Learned estimates of DFT results for materials that may not exist

Q: What does ML-r2SCAN+U give for a neutral lithium-site vacancy in Li$_{2}$CoF$_{5}$ [C2/c, No. 15] (at the Li-rich extreme)?
A: The formation energy is 6.24 eV.

Q: What does ML-r²SCAN give for a neutral nickel-site vacancy in Be$_{4}$CuNi [Fddd, No. 70] (at the Ni-rich extreme)?
A: The formation energy is 2.49 eV.

Task: estimate the ML-r²SCAN result for a neutral N vacancy in Al3N2 [C2/m] (N-rich).
Answer: formation energy 3.99 eV

Task: estimate the ML-r²SCAN result for a neutral calcium-site vacancy in CaLa$_{2}$Y$_{3}$Te$_{6}$ [C2/m, No. 12] (at the Ca-rich extreme).
Answer: formation energy 1.47 eV

Q: What does ML-r2SCAN+rVV10 give for a neutral sulfur-site vacancy in ScBeAsS [P3m1, No. 156] (at the S-rich extreme)?
A: The formation energy is 4.53 eV.

Q: What does ML-r²SCAN give for a neutral silicon-site vacancy in Zr$_{2}$Cr$_{4}$Si$_{5}$ [Ibam, No. 72] (at the Si-rich extreme)?
A: The formation energy is 1.97 eV.

Task: estimate the ML-r²SCAN result for a neutral oxygen-site vacancy in Fe$_{14}$CrO$_{24}$ [P1, No. 1] (at the O-rich extreme).
Answer: formation energy 2.35 eV

Q: What does ML-r2SCAN+U give for a neutral oxygen-site vacancy in Ba$_{4}$Mg$_{3}$MnO$_{12}$ [Pnma, No. 62] (at the O-rich extreme)?
A: The formation energy is -0.04 eV.

Task: estimate the ML-r²SCAN result for a neutral sulfur-site vacancy in AgPtSbS$_{3}$ [P2$_{1}$, No. 4] (at the S-rich extreme).
Answer: formation energy 1.58 eV

Task: estimate the ML-r²SCAN result for a neutral strontium-site vacancy in LaSr [Pm$\bar{3}$m, No. 221] (at the Sr-rich extreme).
Answer: formation energy 1.24 eV

Q: What does ML-r²SCAN give for a neutral silver-site vacancy in silver aluminium diselenide [I$\bar{4}$2d, No. 122] (at the Ag-rich extreme)?
A: The formation energy is 0.86 eV.

Q: What does ML-r²SCAN give for a neutral oxygen-site vacancy in Hf$_{3}$O$_{4}$ [P2/m, No. 10] (at the O-rich extreme)?
A: The formation energy is 5.98 eV.

Q: What does ML-r²SCAN give for a neutral copper-site vacancy in Ca$_{2}$PdCu [P2$_{1}$/m, No. 11] (at the Cu-rich extreme)?
A: The formation energy is 0.42 eV.

Q: What does ML-r²SCAN give for a neutral carbon-site vacancy in V$_{2}$Cr$_{2}$C$_{3}$ [C2/m, No. 12] (at the C-rich extreme)?
A: The formation energy is 1.21 eV.

Q: What does ML-r2SCAN+rVV10 give for a neutral tellurium-site vacancy in MgGeTe$_{2}$ [R$\bar{3}$m, No. 166] (at the Te-rich extreme)?
A: The formation energy is 2.45 eV.

Task: estimate the ML-r²SCAN result for a neutral boron-site vacancy in Sr$_{6}$MgZr(BO$_{3}$)$_{6}$ [R$\bar{3}$, No. 148] (at the B-rich extreme).
Answer: formation energy 9.04 eV

Q: What does ML-r²SCAN give for a neutral Mg vacancy in MgCdSi2Sb4 [I-4] (Mg-rich)?
A: The formation energy is 2.40 eV.

Task: estimate the ML-r²SCAN result for a neutral germanium-site vacancy in Bi$_{2}$GeO$_{5}$ [Cmc2$_{1}$, No. 36] (at the Ge-rich extreme).
Answer: formation energy 7.31 eV

Task: estimate the ML-r²SCAN result for a neutral aluminum-site vacancy in monocalcium dialuminate [Cmcm, No. 63] (at the Al-rich extreme).
Answer: formation energy 12.48 eV

Q: What does ML-r²SCAN give for a neutral oxygen-site vacancy in PdHfO$_{4}$ [P2/c, No. 13] (at the O-rich extreme)?
A: The formation energy is 2.31 eV.

Q: What does ML-r²SCAN give for a neutral Ir vacancy in Ba2BiIrO6 [R-3] (Ir-rich)?
A: The formation energy is 3.00 eV.

Q: What does ML-r2SCAN+U give for a neutral hydrogen-site vacancy in CuAg$_{3}$H$_{6}$Cl$_{2}$O$_{6}$ [P2$_{1}$/m, No. 11] (at the H-rich extreme)?
A: The formation energy is 1.92 eV.

Q: What does ML-r²SCAN give for a neutral B vacancy in NaMg2B6C6 [P-31m] (B-rich)?
A: The formation energy is 3.89 eV.

Q: What does ML-r2SCAN+rVV10 give for a neutral gold-site vacancy in Ce$_{3}$Au$_{3}$Bi$_{4}$ [I$\bar{4}$3d, No. 220] (at the Au-rich extreme)?
A: The formation energy is 0.96 eV.